# Values estimated by a neural network for known or invented materials (not first-principles results)

Within ML-r2SCAN+rVV10, Mg2GdO3 (P-3m1) is found to have a shear modulus μ of 98 GPa.

P4/nmm LaOBr(001) on P-4m2 HgCdTe2(100) [zincblende (110)] was studied in ML-r2SCAN+rVV10 with HSE06 band edges, where its valence band step from HgCdTe2 to LaOBr equals -2.6 eV.

orthorhombic SrPd2Pt (#62) was studied in ML-r2SCAN+rVV10, where its ΔHf equals -0.6 eV per atom.

Within ML-HSE06, rhombohedral Lu2HfSnS6 (#146) is found to have an estimated Eg of 2.0 eV.

Within ML-r²SCAN, the a-SiO2/a-HfO2 interface with AcO_x interlayer (Ac dose 3.6×10¹⁴ cm⁻²) (remark: a learned potential made the glass; this method failed a lab check; the HfO2 is largely crystalline) is found to have a shift in threshold voltage of -0.60 V.

Sb substituting for Ge in triclinic Ge5Si11 (#1) was studied in ML-HSE06 (remark: further charges may be stable), where its donor level (+1/0) above Ev equals 1.0 eV.

CdO(100) with a BeSe(100) overlayer was studied in ML-r2SCAN+rVV10 with HSE06 band edges, where its valence band step from CdO to BeSe equals 1.3 eV.

A neutral vanadium vacancy in chervetite (lead pyrovanadate) (V-rich) was studied in ML-r2SCAN+U, where its ΔEf equals 10.7 eV.

Mg2OsCu3 (R-3m) was studied in ML-r²SCAN, where its shear modulus μ equals 54 GPa.

A (0 1 0) slab of monoclinic TaH4AsO2 (#14) (from the bulk band edges) was studied in ML-r2SCAN+rVV10, where its E_vac − E_VBM equals 5.5 eV.

tetragonal WBi2 (#140) was studied in ML-r²SCAN, where its estimated Eg equals 0.0 eV.

Within ML-r²SCAN, monoclinic Ca4Sc4MoO14 (#12) (remark: without LO-TO splitting) is found to have a maximum zone-center phonon frequency (no LO-TO splitting) of 793 cm^-1.